Estimated by a model fitted to DFT

formula; functional; remark; result
Pm-3m BaNbO3(100) on Fm-3m Na2Te(110); ML-r2SCAN+rVV10; this method failed a lab check: work of separation; work of interfacial separation 0.56 J/m^2
rhombohedral RhF3(01-12) with an orthorhombic Cu3Sn(100) overlayer; ML-r2SCAN+rVV10; this method failed a lab check: work of separation; work of interfacial separation 1.84 J/m^2
orthorhombic CaTiO3(100) with an orthorhombic NiGe(101) overlayer; ML-r2SCAN+rVV10; this method failed a lab check: work of separation; work of interfacial separation 1.11 J/m^2
orthorhombic CaTi2O4(021) with a fcc Cu(100) overlayer; ML-r2SCAN+rVV10; -; work of interfacial separation 2.57 J/m^2
hexagonal Li3P(10-10) with a trigonal Ge2Sb2Te5(0001) overlayer; ML-r2SCAN+rVV10; -; work of interfacial separation 0.41 J/m^2
tetragonal KN3(112) with an orthorhombic FeP2(101) overlayer; ML-r2SCAN+rVV10; -; work of interfacial separation 0.49 J/m^2
orthorhombic SrCO3(101) with a TiSi2(010) [Cmcm] overlayer; ML-r2SCAN+rVV10; this method failed a lab check: work of separation; work of interfacial separation 0.87 J/m^2
tetragonal Nb5Te4(110) with a monoclinic MoO2(10-1) overlayer; ML-r2SCAN+rVV10; -; work of interfacial separation 1.05 J/m^2
trigonal CaCd2Sb2(0001) with a hexagonal TaSi2(0001) overlayer; ML-r2SCAN+rVV10; this method failed a lab check: work of separation; work of interfacial separation 1.71 J/m^2
P63/mcm Y5Ge3(10-10) on I-4 BPO4(100); ML-r2SCAN+rVV10; this method failed a lab check: work of separation; work of interfacial separation 1.35 J/m^2
Ru(0001) on top of rock salt-structured ZrN(110); ML-r2SCAN+rVV10; this method has passed no lab check, and failed one on pairs that react; work of separation (WoS) 3.89 J/m^2
hexagonal Hf5Ge3(10-10) with a bct In(001) overlayer; ML-r2SCAN+rVV10; -; work of interfacial separation 2.61 J/m^2
P63/mmc Be(0001) on I41md NbP(001); ML-r2SCAN+rVV10; -; work of interfacial separation 4.07 J/m^2
orthorhombic V6Si5(011) with a face-centered cubic Au(111) overlayer; ML-r2SCAN+rVV10; -; work of interfacial separation 2.78 J/m^2
CuPd(110) on top of CrB-structured TaB(111); ML-r2SCAN+rVV10; this method has passed no lab check, and failed one on pairs that react; work of separation (WoS) 4.07 J/m^2
orthorhombic Cu2SnTe3(010) with a hexagonal NiAs(10-11) overlayer; ML-r2SCAN+rVV10; -; work of interfacial separation 1.2 J/m^2